ML estimates for materials that may not exist (not calculations).

At the ML-r²SCAN+rVV10 with HSE06 band edges level, Fm-3m Ar(100) on Fm-3m PbTe(100) shows a valence offset (film less substrate) of -6.24 eV.
At the ML-r²SCAN+rVV10 with HSE06 band edges level, the cubic zirconia (111)/orthorhombic barium metasilicate (001) heterointerface, coincidence cell 2 shows a valence offset (film less substrate) of 0.43 eV.
According to ML-r²SCAN+rVV10 with HSE06 band edges, the tetragonal thulium oxyiodide (001)/orthorhombic ruthenium diantimonide (010) heterointerface (remark: 4f levels left out) has a valence offset (film less substrate) of -1.51 eV.
At the ML-r²SCAN+rVV10 with HSE06 band edges level, I41/a HfGeO4(001) on I-42d CuGaSe2(110) shows a valence offset (film less substrate) of -3.60 eV.
According to ML-r²SCAN+rVV10 with HSE06 band edges, Fm-3m CaTe(100) on I4/mmm Ca4P2O(001) has a valence offset (film less substrate) of 0.10 eV.
At the ML-r²SCAN+rVV10 with HSE06 band edges level, the tetragonal AlGaAs₂ (112) [zincblende (110)]/orthorhombic thallium iodide (010) heterointerface shows a valence offset (film less substrate) of 0.72 eV.
According to ML-r²SCAN+rVV10 with HSE06 band edges, the rhombohedral barium hexafluorostannate (01-12)/tetragonal zirconia (001) heterointerface has a valence offset (film less substrate) of -2.64 eV.
At the ML-r²SCAN+rVV10 with HSE06 band edges level, the cubic Ca₃SnO (100)/cubic iridium triphosphide (100) heterointerface shows a valence offset (film less substrate) of 0.11 eV.
At the ML-r²SCAN+rVV10 with HSE06 band edges level, the cubic strontium titanate (100)/cubic boron phosphide (111)A heterointerface, coincidence cell 3 shows a valence offset (film less substrate) of -2.42 eV.
According to ML-r²SCAN+rVV10 with HSE06 band edges, F-43m GaSb(110) on Amm2 BaTiO3(010) has a valence offset (film less substrate) of 3.41 eV.
At the ML-r²SCAN+rVV10 with HSE06 band edges level, Pnma CaTiO3(100) on P-62m NaO(10-10) shows a valence offset (film less substrate) of -0.74 eV.
According to ML-r²SCAN+rVV10 with HSE06 band edges, the monoclinic magnesium molybdate (110)/monoclinic PbTi₃O₇ (001) heterointerface has a valence offset (film less substrate) of -1.33 eV.
According to ML-r²SCAN+rVV10 with HSE06 band edges, Fm-3m Cs2ZrCl6(111) on P42/nmc HgI2(001) has a valence offset (film less substrate) of -1.60 eV.
According to ML-r²SCAN+rVV10 with HSE06 band edges, the hexagonal gallium nitride (10-10)/hexagonal indium(III) selenide (10-10) heterointerface has a valence offset (film less substrate) of -0.59 eV.
At the ML-r²SCAN+rVV10 with HSE06 band edges level, the cubic lithium bromide (100)/orthorhombic indium monosulfide (100) heterointerface shows a valence offset (film less substrate) of -0.08 eV.
At the ML-r²SCAN+rVV10 with HSE06 band edges level, the orthorhombic lanthanum yttrium oxide (100)/cubic strontium sulfide (100) heterointerface shows a valence offset (film less substrate) of -1.15 eV.
According to ML-r²SCAN+rVV10 with HSE06 band edges, the cubic potassium fluoride (100)/tetragonal Mg₂NF (001) heterointerface has a valence offset (film less substrate) of -4.99 eV.
According to ML-r²SCAN+rVV10 with HSE06 band edges, the trigonal Mg₃Nb₆O₁₁ (11-20)/triclinic magnesium pyrovanadate (001) heterointerface has a valence offset (film less substrate) of 3.48 eV.
According to ML-r²SCAN+rVV10 with HSE06 band edges, the cubic strontium chloride (111)/tetragonal calcium tungstate (112) heterointerface, coincidence cell 3 has a valence offset (film less substrate) of 0.52 eV.
At the ML-r²SCAN+rVV10 with HSE06 band edges level, the tetragonal Mg₂NF (001)/orthorhombic dicalcium silicide (001) heterointerface shows a valence offset (film less substrate) of -2.58 eV.
According to ML-r²SCAN+rVV10 with HSE06 band edges, C2/m ZnV2O6(001) on Pnma Ca2SiO4(110) has a valence offset (film less substrate) of -0.28 eV.
At the ML-r²SCAN+rVV10 with HSE06 band edges level, the cubic argon (111)/monoclinic gallium oxide (100) heterointerface shows a valence offset (film less substrate) of -3.09 eV.
According to ML-r²SCAN+rVV10 with HSE06 band edges, the cubic zinc telluride (110)/cubic germanium (100) heterointerface has a valence offset (film less substrate) of -0.86 eV.
According to ML-r²SCAN+rVV10 with HSE06 band edges, the orthorhombic Bi₂Al₄O₉ (010)/orthorhombic zirconia (100) heterointerface has a valence offset (film less substrate) of 0.67 eV.
At the ML-r²SCAN+rVV10 with HSE06 band edges level, F-43m GaSb(110) on Pnma Sb2S3(100) shows a valence offset (film less substrate) of 1.42 eV.
At the ML-r²SCAN+rVV10 with HSE06 band edges level, the hexagonal copper aluminum oxide (10-10)/hexagonal MgMoN₂ (10-10) heterointerface shows a valence offset (film less substrate) of -2.58 eV.
According to ML-r²SCAN+rVV10 with HSE06 band edges, the trigonal magnesium chloride (0001)/cubic ErAuSn (110) heterointerface (remark: 4f levels left out) has a valence offset (film less substrate) of -5.55 eV.
At the ML-r²SCAN+rVV10 with HSE06 band edges level, Fm-3m Na2S(110) on P4/nmm CaHI(001) shows a valence offset (film less substrate) of 1.20 eV.
According to ML-r²SCAN+rVV10 with HSE06 band edges, the rhombohedral cesium dichloroiodide (11-20)/rhombohedral bismuth telluride (0001) heterointerface has a valence offset (film less substrate) of -1.15 eV.
At the ML-r²SCAN+rVV10 with HSE06 band edges level, the cubic cadmium fluoride (111)/tetragonal tellurium dioxide (100) heterointerface shows a valence offset (film less substrate) of -2.62 eV.
At the ML-r²SCAN+rVV10 with HSE06 band edges level, Fm-3m PbF2(110) on Fm-3m PbSe(100) shows a valence offset (film less substrate) of -3.12 eV.
At the ML-r²SCAN+rVV10 with HSE06 band edges level, the tetragonal PrSF (001)/cubic strontium zirconate (100) heterointerface, coincidence cell 3 (remark: 4f levels left out) shows a valence offset (film less substrate) of 0.14 eV.